Surrogate-model predictions

{"compound": "monoclinic HfO2", "system": "vacant O site next to interstitial Cu", "method": "ML-estimated HSE06", "binding energy (positive if they attract) (v_O(0) + Cu_i(-1) → v_O–Cu_i(-1)) [eV]": 1.49}
{"compound": "4H-SiC", "system": "Ni replacing a Si atom paired with Pt substituting for C", "method": "ML-predicted HSE06", "fixed-charge binding energy (q = -1) [eV]": 2.04}
{"compound": "monoclinic ZrO2", "space_group": "P21/c", "system": "C_Zr substitutional defect paired with substitutional As on the Zr site at nearest-neighbour distance", "method": "surrogate HSE06", "energy gain upon As_Zr(+1) + C_Zr(+1) → As_Zr–C_Zr(+2) [eV]": 0.83}
{"compound": "θ-Al2O3", "system": "Br on O's site next to interstitial Li", "method": "ML-predicted HSE06", "remark": "shallow levels aren't counted", "transition level above valence band (+2/0) [eV]": 5.31}